ML-r2SCAN gives Pt2Ba3Sr4 (space group C2/m) a cohesive energy of 3.2 eV/atom.

ML-r2SCAN predicts that Mn2N (space group Pbcn) has a cohesive energy of 4.1 eV/atom.

ML-r2SCAN predicts that Zn6Sc16Mg2Hf3 (space group P6/mmm) has a cohesive energy of 3.7 eV/atom.

ML-r2SCAN predicts that MoCuRuSc (space group F-43m) has a cohesive energy of 5.1 eV/atom.

ML-r2SCAN predicts that Al3Co (space group Pmmn) has a cohesive energy of 4.2 eV/atom.

ML-r²SCAN+rVV10 predicts that AlGe7 (space group P-43m) has a cohesive energy of 4.0 eV/atom.

ML-r2SCAN predicts that Nb12Fe3PSe2 (space group I4mm) has a cohesive energy of 5.8 eV/atom.

ML-r²SCAN+rVV10 predicts that C12Cs14N4O6Zn (space group P-1) has a cohesive energy of 4.6 eV/atom.

ML-r²SCAN+rVV10 predicts that Al2MgTe2O2 (space group C2) has a cohesive energy of 4.6 eV/atom.

ML-r²SCAN+rVV10 predicts that BiSnSb (space group P4/nmm) has a cohesive energy of 2.9 eV/atom.

ML-r2SCAN gives Mg2FAu4 (space group I4/mmm) a cohesive energy of 3.4 eV/atom.

ML-r2SCAN gives Mo5Pt3C4 (space group Pmc21) a cohesive energy of 6.5 eV/atom.

ML-r2SCAN predicts that MnTi4Sc8Na4S15 (space group R-3m) has a cohesive energy of 5.0 eV/atom.

ML-r2SCAN predicts that V4CdCu3O14 (space group P1) has a cohesive energy of 5.2 eV/atom.

ML-r2SCAN predicts that Sr13V4Ga2Rh2 (space group P-43m) has a cohesive energy of 2.8 eV/atom.

ML-r²SCAN+rVV10 gives SrAuBi (space group P-6m2) a cohesive energy of 3.6 eV/atom.